# ML estimates for real and hypothetical materials

When Ru3In2Si4 (C2) is calculated with ML-r²SCAN, the lowest-energy plasmon is 19.2 eV. When MnNiCuGe2 (Pmma) is calculated with ML-r²SCAN, the min(E_non-FM) − EFM is -61 meV per magnetic atom. We ran ML-r²SCAN on Sc2Pd4Mo3 (C2/m) and found that its optical dielectric constant (imaginary part, 633 nm) is 26.9. When Ca3MoO6 (P-1) is calculated with ML-r²SCAN, the maximum longitudinal phonon frequency at the Gamma point is 799 cm⁻¹.